# Surrogate-model predictions for known or invented materials (not calculations)

glassy Hf0.41Al0.37Ti0.22O1.815 by ML-r2SCAN with HSE06's shift (remark: a learned potential made the glass; this method failed a lab check) -> estimated Tauc bandgap E_g 4.31 eV
glassy Se25Sn16Te59 by ML-r2SCAN with HSE06's shift (remark: a learned potential made the glass; this method failed a lab check) -> estimated Tauc bandgap E_g 0.50 eV
amorphous Hf79Ti11Si10 oxide by ML-r2SCAN with HSE06's shift (remark: a learned potential made the glass; this method failed a lab check) -> estimated Tauc bandgap E_g 4.40 eV
amorphous Sb5Ta68Sn27 by ML-r2SCAN with HSE06's shift (remark: a learned potential made the glass; this method failed a lab check) -> estimated Tauc bandgap E_g 2.44 eV
glassy Ge26In37Sb9Te28 by ML-r2SCAN with HSE06's shift (remark: a learned potential made the glass; this method failed a lab check) -> estimated Tauc bandgap E_g 0.27 eV
amorphous Ca65B35 oxide by ML-r2SCAN with HSE06's shift (remark: a learned potential made the glass; this method failed a lab check) -> estimated Tauc bandgap E_g 5.72 eV
glassy Si0.61Hf0.18Ge0.12B0.09O1.955 by ML-r2SCAN with HSE06's shift (remark: a learned potential made the glass; this method failed a lab check) -> estimated Tauc bandgap E_g 6.22 eV
amorphous Zr75Ta18Sc7 oxide by ML-r2SCAN with HSE06's shift (remark: a learned potential made the glass; this method failed a lab check) -> estimated Tauc bandgap E_g 4.93 eV
glassy Al7Ga1S92 by ML-r2SCAN with HSE06's shift (remark: a learned potential made the glass; this method failed a lab check) -> estimated Tauc bandgap E_g 2.36 eV
glassy Ti0.64Ge0.17Zr0.11Sr0.08O1.92 by ML-r2SCAN with HSE06's shift (remark: a learned potential made the glass; this method failed a lab check) -> estimated Tauc bandgap E_g 4.21 eV
glassy Ge47Sb28Si25 by ML-r2SCAN with HSE06's shift (remark: a learned potential made the glass; this method failed a lab check) -> estimated Tauc bandgap E_g 0.48 eV
amorphous Ge37As26Sb7Se30 by ML-r2SCAN with HSE06's shift (remark: a learned potential made the glass; this method failed a lab check) -> estimated Tauc bandgap E_g 0.63 eV
amorphous Zr69Sr31 oxide by ML-r2SCAN with HSE06's shift (remark: a learned potential made the glass; this method failed a lab check) -> estimated Tauc bandgap E_g 5.26 eV
glassy Al0.84Hf0.1Y0.06O1.55 by ML-r2SCAN with HSE06's shift (remark: a learned potential made the glass; this method failed a lab check) -> estimated Tauc bandgap E_g 5.93 eV
glassy Ga47Ge11S42 by ML-r2SCAN with HSE06's shift (remark: a learned potential made the glass; this method failed a lab check) -> estimated Tauc bandgap E_g 1.33 eV
glassy As51Ge7Si42 by ML-r2SCAN with HSE06's shift (remark: a learned potential made the glass; this method failed a lab check) -> estimated Tauc bandgap E_g 1.23 eV
glassy Zr0.95Lu0.05O1.975 by ML-r2SCAN with HSE06's shift (remark: a learned potential made the glass; this method failed a lab check) -> estimated Tauc bandgap E_g 5.06 eV
amorphous Al53Ta30Ti9Bi8 oxide by ML-r2SCAN with HSE06's shift (remark: a learned potential made the glass; this method failed a lab check) -> estimated Tauc bandgap E_g 4.41 eV
glassy As41In22S30Si7 by ML-r2SCAN with HSE06's shift (remark: a learned potential made the glass; this method failed a lab check) -> estimated Tauc bandgap E_g 1.05 eV
glassy In0.81Si0.12Sc0.07O1.56 by ML-r2SCAN with HSE06's shift (remark: a learned potential made the glass; this method failed a lab check) -> estimated Tauc bandgap E_g 2.53 eV
glassy Zr0.56Hf0.2La0.18Al0.06O1.88 by ML-r2SCAN with HSE06's shift (remark: a learned potential made the glass; this method failed a lab check) -> estimated Tauc bandgap E_g 5.24 eV
amorphous Hf62Si25Sr13 oxide by ML-r2SCAN with HSE06's shift (remark: a learned potential made the glass; this method failed a lab check) -> estimated Tauc bandgap E_g 5.76 eV
glassy Ti0.52Sr0.22Zr0.15Hf0.11O1.78 by ML-r2SCAN with HSE06's shift (remark: a learned potential made the glass; this method failed a lab check) -> estimated Tauc bandgap E_g 4.38 eV
glassy Ta0.68Ba0.18Ge0.14O2.16 by ML-r2SCAN with HSE06's shift (remark: a learned potential made the glass; this method failed a lab check) -> estimated Tauc bandgap E_g 4.84 eV
amorphous Ta63Si33Pt4 oxide by ML-r2SCAN with HSE06's shift (remark: a learned potential made the glass; this method failed a lab check) -> estimated Tauc bandgap E_g 4.78 eV
glassy Ge22Sb26Te52 by ML-r2SCAN with HSE06's shift (remark: a learned potential made the glass; this method failed a lab check) -> estimated Tauc bandgap E_g 0.52 eV
glassy Al0.61Zr0.25Hf0.14O1.695 by ML-r2SCAN with HSE06's shift (remark: a learned potential made the glass; this method failed a lab check) -> estimated Tauc bandgap E_g 5.52 eV
glassy In13Te70Ti17 by ML-r2SCAN with HSE06's shift (remark: a learned potential made the glass; this method failed a lab check) -> estimated Tauc bandgap E_g 0.89 eV
amorphous Sr65Te25Hf10 oxide by ML-r2SCAN with HSE06's shift (remark: a learned potential made the glass; this method failed a lab check) -> estimated Tauc bandgap E_g 3.89 eV
glassy Si0.6B0.16La0.13Ta0.11O1.91 by ML-r2SCAN with HSE06's shift (remark: a learned potential made the glass; this method failed a lab check) -> estimated Tauc bandgap E_g 5.75 eV
glassy Si0.8B0.2OxNy (N/(N+O) = 0.39) by ML-r2SCAN with HSE06's shift (remark: a learned potential made the glass; this method failed a lab check) -> estimated Tauc bandgap E_g 5.28 eV
amorphous Hf73Zr17Ta10 oxide by ML-r2SCAN with HSE06's shift (remark: a learned potential made the glass; this method failed a lab check) -> estimated Tauc bandgap E_g 5.08 eV